Surrogate-model predictions for known or invented materials

ML-DFT-r2SCAN run on stack with a mixed oxide of phosphorus (50%) and vanadium (50%) between amorphous SiO2 and amorphous HfO2 (remark: a learned potential made the glass; this method failed a lab check; the HfO2 is largely crystalline) finished: threshold shift = -0.387 V
ML-DFT-r2SCAN run on amorphous SiO2/HfO2 with an oxide layer of 75% Ra and 25% Dy (remark: a learned potential made the glass; this method failed a lab check; the HfO2 is largely crystalline) finished: threshold shift = -0.944 V
ML-DFT-r2SCAN run on SiO2/HfO2 (amorphous, dipole layer: Ge oxide, cation dose: 10.9×10¹⁴/cm²) (remark: a learned potential made the glass; this method failed a lab check; the HfO2 is largely crystalline) finished: threshold shift = -0.060 V
ML-DFT-r2SCAN run on stack with a mixed oxide of vanadium (50%) and tin (50%) between amorphous SiO2 and amorphous HfO2 (remark: a learned potential made the glass; this method failed a lab check; the HfO2 is largely crystalline) finished: threshold shift = -0.136 V
ML-DFT-r2SCAN run on stack with a mixed oxide of europium (50%) and lanthanum (50%) between amorphous SiO2 and amorphous HfO2 (remark: a learned potential made the glass; this method failed a lab check; the HfO2 is largely crystalline) finished: threshold shift = -0.547 V
ML-DFT-r2SCAN run on stack with a mixed oxide of scandium (75%) and rubidium (25%) between amorphous SiO2 and amorphous HfO2 (remark: a learned potential made the glass; this method failed a lab check; the HfO2 is largely crystalline) finished: threshold shift = -0.677 V
ML-DFT-r2SCAN run on stack with a mixed oxide of titanium (75%) and boron (25%) between amorphous SiO2 and amorphous HfO2 (remark: a learned potential made the glass; this method failed a lab check; the HfO2 is largely crystalline) finished: threshold shift = -0.097 V
ML-DFT-r2SCAN run on stack with a mixed oxide of lead (75%) and gallium (25%) between amorphous SiO2 and amorphous HfO2 (remark: a learned potential made the glass; this method failed a lab check; the HfO2 is largely crystalline) finished: threshold shift = -0.769 V
ML-DFT-r2SCAN run on stack with a mixed oxide of thulium (75%) and cesium (25%) between amorphous SiO2 and amorphous HfO2 (remark: a learned potential made the glass; this method failed a lab check; the HfO2 is largely crystalline) finished: threshold shift = -0.645 V
ML-DFT-r2SCAN run on stack with a mixed oxide of ytterbium (75%) and germanium (25%) between amorphous SiO2 and amorphous HfO2 (remark: a learned potential made the glass; this method failed a lab check; the HfO2 is largely crystalline) finished: threshold shift = -0.212 V
ML-DFT-r2SCAN run on SiO2/HfO2 (amorphous, dipole layer: In oxide, cation dose: 10.9×10¹⁴/cm²) (remark: a learned potential made the glass; this method failed a lab check; the HfO2 is largely crystalline) finished: threshold shift = -0.168 V
ML-DFT-r2SCAN run on stack with a mixed oxide of aluminum (50%) and lutetium (50%) between amorphous SiO2 and amorphous HfO2 (remark: a learned potential made the glass; this method failed a lab check; the HfO2 is largely crystalline) finished: threshold shift = -0.091 V
ML-DFT-r2SCAN run on stack with a mixed oxide of aluminum (75%) and bismuth (25%) between amorphous SiO2 and amorphous HfO2 (remark: a learned potential made the glass; this method failed a lab check; the HfO2 is largely crystalline) finished: threshold shift = -0.133 V
ML-DFT-r2SCAN run on stack with a mixed oxide of cesium (75%) and titanium (25%) between amorphous SiO2 and amorphous HfO2 (remark: a learned potential made the glass; this method failed a lab check; the HfO2 is largely crystalline) finished: threshold shift = -1.722 V
ML-DFT-r2SCAN run on amorphous SiO2/HfO2 with an oxide layer of 75% Pa and 25% Na (remark: a learned potential made the glass; this method failed a lab check; the HfO2 is largely crystalline) finished: threshold shift = -0.539 V
ML-DFT-r2SCAN run on stack with a mixed oxide of gallium (75%) and thorium (25%) between amorphous SiO2 and amorphous HfO2 (remark: a learned potential made the glass; this method failed a lab check; the HfO2 is largely crystalline) finished: threshold shift = 0.017 V
ML-DFT-r2SCAN run on stack with a mixed oxide of vanadium (50%) and zirconium (50%) between amorphous SiO2 and amorphous HfO2 (remark: a learned potential made the glass; this method failed a lab check; the HfO2 is largely crystalline) finished: threshold shift = -0.164 V
ML-DFT-r2SCAN run on stack with a mixed oxide of barium (75%) and lithium (25%) between amorphous SiO2 and amorphous HfO2 (remark: a learned potential made the glass; this method failed a lab check; the HfO2 is largely crystalline) finished: threshold shift = -1.304 V
ML-DFT-r2SCAN run on stack with a mixed oxide of gadolinium (50%) and molybdenum (50%) between amorphous SiO2 and amorphous HfO2 (remark: a learned potential made the glass; this method failed a lab check; the HfO2 is largely crystalline) finished: threshold shift = -0.275 V
ML-DFT-r2SCAN run on amorphous SiO2/HfO2 with an oxide layer of 75% Cs and 25% Ga (remark: a learned potential made the glass; this method failed a lab check; the HfO2 is largely crystalline) finished: threshold shift = -1.750 V
ML-DFT-r2SCAN run on stack with a mixed oxide of cerium (50%) and lanthanum (50%) between amorphous SiO2 and amorphous HfO2 (remark: a learned potential made the glass; this method failed a lab check; the HfO2 is largely crystalline) finished: threshold shift = -0.541 V
ML-DFT-r2SCAN run on stack with a mixed oxide of tungsten (75%) and zirconium (25%) between amorphous SiO2 and amorphous HfO2 (remark: a learned potential made the glass; this method failed a lab check; the HfO2 is largely crystalline) finished: threshold shift = -0.177 V
ML-DFT-r2SCAN run on SiO2/HfO2 (amorphous, dipole layer: Ra oxide, cation dose: 3.6×10¹⁴/cm²) (remark: a learned potential made the glass; this method failed a lab check; the HfO2 is largely crystalline) finished: threshold shift = -1.120 V
ML-DFT-r2SCAN run on stack with a mixed oxide of yttrium (75%) and europium (25%) between amorphous SiO2 and amorphous HfO2 (remark: a learned potential made the glass; this method failed a lab check; the HfO2 is largely crystalline) finished: threshold shift = -0.406 V